All results below come from a machine-learned surrogate that estimates what the named method would give; none is a calculation or measurement. Some random noise has been added.

For CaF2 (Fm-3m) containing C at a site normally held by F and a single Bi atom replacing Ca as nearest neighbours, the surrogate HSE06 pair binding energy (energy of the isolated neutral defects minus that of the neutral pair) is 3.0 eV.
Going by surrogate HSE06, the association energy (energy released on pairing, with all species neutral) for a vacancy on the Mo sublattice in monolayer MoSe2 after capturing the Zr adatom should be 6.3 eV.
We report the surrogate HSE06 association energy (energy released on pairing, with all species neutral) for the nearest-neighbour configuration of a single Nb atom replacing Mo and Cr substituting for Mo in monolayer MoS2 as 0.8 eV.
The table lists the surrogate HSE06 pair dissociation energy (energy needed to split the neutral pair into isolated neutral defects) for one F atom in place of a host O atom in the first coordination shell of substitutional Cl on the O site in hexagonal La2O3 as 0.2 eV.
Entry for one Ta atom in an interstitial position and the Cl_O substitutional defect in adjacent positions in the litharge-type SnO lattice: surrogate HSE06 pair binding energy (energy of the isolated neutral defects minus that of the neutral pair) = -0.3 eV.
Checked the surrogate HSE06 binding energy (drop in energy from two distant neutral defects to one neutral pair) for the F_S substitutional defect paired with a single Al adatom at nearest-neighbour distance in monolayer WS2 and got 1.0 eV.
Within surrogate HSE06, the pair binding energy (energy of the isolated neutral defects minus that of the neutral pair) for a complex of Be substituting for Te and the Cu adatom at nearest-neighbour separation in monolayer MoTe2 comes to about 1.6 eV.
As for the first-neighbour pair formed by Ti at an interstitial site and As at a site normally held by O in litharge-type SnO, the pair binding energy (energy of the isolated neutral defects minus that of the neutral pair) with surrogate HSE06 comes out at 1.07 eV.
Question: For a complex of a single Cu interstitial and Cl at a site normally held by O at nearest-neighbour separation in wurtzite ZnO, what is the binding energy (cost of moving the two defects far apart, all species neutral) in surrogate HSE06? Answer: about 0.11 eV.
The neutral complex binding energy obtained with surrogate HSE06 for substitutional Cl on the O site and the Mg_Hf substitutional defect on neighbouring sites in HfSiO4 is about 6.9 eV.
The surrogate HSE06 value of the pair binding strength (energy by which the neutral pair lies below its separate neutral constituents) for a single Ge atom replacing Mo next to La at a site normally held by Mo in monolayer MoS2 is about 1.6 eV.
For Fe on the Zr sublattice adjacent to a single H interstitial in ZrO2 (P21/c), we find the surrogate HSE06 binding energy (cost of moving the two defects far apart, all species neutral) to be 4.9 eV.
For the defect binding energy (pair and separate parts all uncharged, positive means bound) of the nearest-neighbour pair of substitutional Be on the N site and the V_O defect in Si2N2O, surrogate HSE06 yields about 2.7 eV.
The complex binding energy (sum of the two neutral formation energies minus that of the neutral pair) for an extra Au atom between lattice sites in the first coordination shell of the C_N substitutional defect in BN (F-43m), according to surrogate HSE06, is about 3.46 eV.
What does surrogate HSE06 give for the binding energy (cost of moving the two defects far apart, all species neutral) of the nearest-neighbour configuration of substitutional C on the N site and the W interstitial in BN (P63/mmc)? 4.0 eV.
The surrogate HSE06 data give the defect-pair binding energy (all species neutral, positive for attraction) for Ga2O3 (C2/m) with the S_i defect sitting right next to P substituting for Ga as about 1.4 eV.
